Q: What does ML-DD-RSH-CAM give for Ce on Ca's site in CaGa2S4 (Cccm) (remark: further charges may be stable)?
A: The transition level above valence band (0/-1) is 3.97 eV.